Surrogate-model predictions

Crystal & Functional & Remark & Result \\
\hline
tetragonal Zr5Te4(100) on an orthorhombic LaYO3(110) substrate & ML-estimated r2SCAN+rVV10 & this method failed a lab check: work of separation & work of interfacial separation 1.16 J/m^2 \\
orthorhombic Cu2GeTe3(101) on a trigonal CaMg2Bi2(0001) substrate & ML-estimated r2SCAN+rVV10 & this method failed a lab check: work of separation & work of interfacial separation 0.76 J/m^2 \\
I4/mmm Pt2Si(112) on P21/c XeF4(10-2) & ML-estimated r2SCAN+rVV10 & this method failed a lab check: work of separation & work of interfacial separation 2.34 J/m^2 \\
P42/mnm GeO2(100) on Pnma PbCl2(100) & ML-estimated r2SCAN+rVV10 & - & work of interfacial separation 0.51 J/m^2 \\
cubic LaRh2(111) on an α-B6O(0001) substrate & ML-estimated r2SCAN+rVV10 & this method failed a lab check: work of separation & work of interfacial separation 4 J/m^2 \\
orthorhombic Mo2C(010) on a fcc Pt(110) substrate & ML-estimated r2SCAN+rVV10 & - & work of interfacial separation 4.9 J/m^2 \\
sillenite Bi12GeO20(100) on a rhombohedral SrCeN2(10-14) substrate & ML-estimated r2SCAN+rVV10 & - & work of interfacial separation 1.18 J/m^2 \\
L12 NbIr3(110) on a FeB-type ZrGe(001) substrate & ML-estimated r2SCAN+rVV10 & - & work of interfacial separation 4.12 J/m^2 \\
Pm-3m YZn(111) on R-3m GeSb2Te4(0001) & ML-estimated r2SCAN+rVV10 & this method failed a lab check: work of separation & work of interfacial separation 2.59 J/m^2 \\
hexagonal MoC(11-20) on a cubic Ni3Ge(111) substrate & ML-estimated r2SCAN+rVV10 & - & work of interfacial separation 3.97 J/m^2 \\
film of TiAl(101) on rhenium trioxide-structured ReO3(110) & ML-estimated r2SCAN+rVV10 & this method has passed no lab check, and failed one on pairs that react & work of separation (WoS) 2.76 J/m^2 \\
1T-PdTe2(0001) on a bcc Mo(110) substrate & ML-estimated r2SCAN+rVV10 & - & work of interfacial separation 2.61 J/m^2 \\
F-43m YNiSb(100) on Pm-3m Na3OCl(100) & ML-estimated r2SCAN+rVV10 & - & work of interfacial separation 1.53 J/m^2 \\
P63/mcm Mn5Ge3(10-10) on Cmc21 Si2N2O(110) & ML-estimated r2SCAN+rVV10 & this method failed a lab check: work of separation & work of interfacial separation 1.68 J/m^2 \\
Ibam SiSe2(110) on Ima2 Sr2In2O5(100) & ML-estimated r2SCAN+rVV10 & - & work of interfacial separation 0.55 J/m^2 \\
cubic MgRh2O4(100) on a rhombohedral Ba2BiSbO6(01-12) substrate & ML-estimated r2SCAN+rVV10 & - & work of interfacial separation 1.58 J/m^2 \\
β′-NbRu(101) on a cubic YZn(111) substrate & ML-estimated r2SCAN+rVV10 & - & work of interfacial separation 3.29 J/m^2 \\
L21 Co2FeAl(110) on an orthorhombic CsPbBr3(010) substrate & ML-estimated r2SCAN+rVV10 & this method failed a lab check: work of separation & work of interfacial separation 1.04 J/m^2 \\
C40 NbGe2(0001) on an orthorhombic Pd2B(101) substrate & ML-estimated r2SCAN+rVV10 & - & work of interfacial separation 2.77 J/m^2 \\
I4/mcm Ta2Ni(110) on Pnnm OsP2(101) & ML-estimated r2SCAN+rVV10 & this method failed a lab check: work of separation & work of interfacial separation 4.73 J/m^2 \\
film of CuAu(101) on Al-terminated 211 MAX-structured Nb2AlC(0001) & ML-estimated r2SCAN+rVV10 & this method has passed no lab check, and failed one on pairs that react & work of separation (WoS) 3.22 J/m^2 \\
fcc Cu(111) on an α-MoGe2(100) substrate & ML-estimated r2SCAN+rVV10 & - & work of interfacial separation 2.92 J/m^2 \\
Pn-3m Cu2O(110) on F-43m TmNiSb(100) & ML-estimated r2SCAN+rVV10 & - & work of interfacial separation 2.42 J/m^2 \\
P4/mmm FePt(100) on P6/mmm LaZn5(0001) & ML-estimated r2SCAN+rVV10 & - & work of interfacial separation 3.38 J/m^2 \\